Estimated by a model fitted to DFT

Compound; Theory; Remark; Work of separation W_sep [J m-2]
Pm-3m UO3(110) covered by R-3m CuAlO2(01-12); ML-r2SCAN+rVV10; -; 1.2
I4/mcm Hf2Ge(101) covered by P-3m1 Ni2In3(10-10); ML-r2SCAN+rVV10; -; 3
Fm-3m TbN(100) covered by P6422 TaSi2(10-11); ML-r2SCAN+rVV10; this method failed a lab check: work of separation; 2.6
P42/mnm RuO2(110) covered by P213 PdGa(100); ML-r2SCAN+rVV10; -; 1.7
P6/mmm ThNi2(10-10) covered by Pm-3m FeRh(110); ML-r2SCAN+rVV10; -; 3.9
Pm-3m HfIr3(100) on Cmcm Pd3Te2(010); ML-r2SCAN+rVV10; -; 3.6
P4mm BaTiO3(110) covered by Pm-3m NbO(100); ML-r2SCAN+rVV10; this method failed a lab check: work of separation; 1.8
Pnma SrHfO3(001) on Cmc21 BaMgF4(010); ML-r2SCAN+rVV10; -; 1
Cmcm ZrGe2(001) covered by Pm-3m YbIn(110); ML-r2SCAN+rVV10; -; 2.1
I4/mmm ZrAl3(001) covered by Pnma ZrPtGe(100); ML-r2SCAN+rVV10; -; 3.6
R-3m NaInSe2(01-12) covered by P21/c ZnAs2(100); ML-r2SCAN+rVV10; -; 0.5
C2/m Zn2V2O7(110) covered by C2/m Nb6C5(11-1); ML-r2SCAN+rVV10; this method failed a lab check: work of separation; 2.4
F-43m GaAs(100) covered by I4/mcm Ta2B(001); ML-r2SCAN+rVV10; this method failed a lab check: work of separation; 3.3
P-3m1 MgI2(0001) covered by P-3m1 La2O3(01-11); ML-r2SCAN+rVV10; -; 0.3
P63/mmc BaAgP(10-10) covered by P63mc KSnAs(10-10); ML-r2SCAN+rVV10; -; 0.7
Pm-3m TbMg(110) covered by Cmcm NbB(010); ML-r2SCAN+rVV10; -; 3